Task: estimate the ML-r²SCAN+U result for a (10-14)-oriented minrecordite CaZnC2O6 surface.
Answer: occupied surface-state energy referenced to the valence band top 0.269 eV